{"formula": "Fm-3m Ar(100)/Pa-3 SrN2O6(100) heterointerface", "xc": "ML-r2SCAN+rVV10 with HSE06 band edges", "CBO (film relative to the substrate) [eV]": 3.4}
{"formula": "NaF", "sg": "Pm-3m", "xc": "ML-r2SCAN + spin-orbit coupling", "valence-band linear Rashba/Dresselhaus spin-splitting coefficient [eV Å]": 0.000}
{"formula": "Sn2LiIBr4", "sg": "C2/m, #12", "case": "300 K", "xc": "ML-r2SCAN+rVV10", "phonon frequency below which 90% of the heat is carried [1/cm]": 107}
{"formula": "Po3Se2S", "sg": "P-3m1, #164", "xc": "ML-r2SCAN+rVV10", "solar-weighted absorptance of an optically thick sample [%]": 40}
{"formula": "MgHf2SnMn", "sg": "P4/mmm", "xc": "ML-r2SCAN", "V/N [A^3/atom]": 20}
{"formula": "Pnma La2TiO5(001) on R-3m RbSmSe2(10-14), coincidence cell 2", "xc": "ML-r2SCAN+rVV10", "interface dipole potential [eV]": -1.0}
{"formula": "ordered Cs0.25K0.25Na0.25Li0.25F3", "sg": "P31m, #157", "xc": "ML-r2SCAN", "predicted energy gap including spin-orbit interaction [eV]": 2.1}
{"formula": "Ir7Re", "sg": "Fm-3m, #225", "xc": "ML-r2SCAN", "interband contribution to ε_2 at 0.5 eV": 120}